Compound, Space group, System, Method, Surface formation energy [J/m²]
SrRuO3, R-3m, (10-10) surface, ML-DFT (r2SCAN), 1.2
LiRhGeO4, "Imma, No. 74", (013) surface, ML-r2SCAN+U, 1.6
potassium chloride (KCl), "Pm-3m, No. 221", (211) surface, ML-r2SCAN+rVV10, 0.3
potassium iron telluride (K4FeTe3), "P1, No. 1", (-112) surface, ML-DFT (r2SCAN), 0.2
YScFe2Ge2C, "Cm, No. 8", (001) surface, ML-DFT (r2SCAN), 1.5
LaNi2Al3, Cmcm, (010) surface, ML-DFT (r2SCAN), 1.5
Zr-Ni-Ir compound Zr4NiIr, "I422, No. 97", (001) surface, ML-DFT (r2SCAN), 1.9
Ho2AlS, R-3m, (40-41) surface, ML-r2SCAN+rVV10, 1.1